Estimated by a model fitted to DFT

polar orthorhombic HfO2, substitutional Lu on the Hf sublattice beside C replacing an O atom
functional: ML-predicted HSE06
reaction energy gain for C_O(+6) + Lu_Hf(-1) → C_O–Lu_Hf(+5): 1.22 eV

zinc-blende InP, Al_In-Sn_In pair
functional: estimated HSE06
energy released by the reaction Al_In(0) + Sn_In(+1) → Al_In–Sn_In(+1): -0.02 eV

Hf0.5Zr0.5O2 in hafnia's polar orthorhombic form, with Hf and Zr in alternate (001) planes, Si on Hf's site next to interstitial Mn
functional: estimated HSE06
fixed-charge binding energy (q = +5): 1.85 eV

monoclinic ZrO2, interstitial Cu with one La atom in place of a host Zr atom as its nearest neighbour
functional: surrogate HSE06
binding energy of the -2 complex: 0.17 eV

3C-SiC, interstitial K atom and a single Cl atom replacing C on neighbouring sites
functional: estimated HSE06
binding energy (positive if they attract) (between neutral defects): 0.31 eV

wurtzite AlN, Mn on Al's site next to O on N's site
functional: ML-estimated HSE06
Fermi-level-dependent binding energy at mid-gap: 1.11 eV

rutile TiO2, Cl_O-F_O complex
functional: ML-HSE06
stabilization energy of the pair in Cl_O(+1) + F_O(+1) → Cl_O–F_O(+2): 0.05 eV

θ-Al2O3 (C2/m), N on O's site next to interstitial C
functional: estimated HSE06
binding energy (positive if they attract) (N_O(+1) + C_i(+2) → N_O–C_i(+3)): 1.13 eV

wurtzite ZnO (P63mc), nearest-neighbour configuration of one Sn atom in place of a host Zn atom and C on the Zn sublattice
functional: ML-estimated HSE06
binding energy when E_F lies at the valence band's top: -1.14 eV

quartz-type GeO2, niobium on the germanium site next to silicon substituting for germanium
functional: estimated HSE06
binding energy of the neutral pair: 0.1 eV

β-Si3N4, complex of the Sr-on-Si substitution and substitutional P on the N site at nearest-neighbour separation
functional: estimated HSE06
binding energy (attraction positive) for P_N(+1) + Sr_Si(+1) → P_N–Sr_Si(+2): 3.4 eV

bixbyite In2O3, 1NN complex of an extra N atom between lattice sites with the P_In substitutional defect
functional: ML-predicted HSE06
neutral complex dissociation energy: 2.45 eV

monoclinic Ga2O3, F on O's site next to Nb on Ga's site
functional: ML-estimated HSE06
charge-conserving binding energy for F_O(+1) + Nb_Ga(+2) → F_O–Nb_Ga(+3): -0.95 eV